| compound | symmetry | case | theory | specific surface energy [J/m2] |
|---|---|---|---|---|
| La2Pd3Tl | C2 | (100) surface | ML-r²SCAN | 0.92 |
| FeCoIr2Ga2 (01-11) | P-3m1, no. 164 | - | ML-GGA-PBEsol | 2.10 |
| Ti2Cr3 (010) | Cmce, no. 64 | - | ML-r²SCAN | 2.07 |
| RaGe3 (100) | I4/mmm, no. 139 | - | ML-r²SCAN | 0.41 |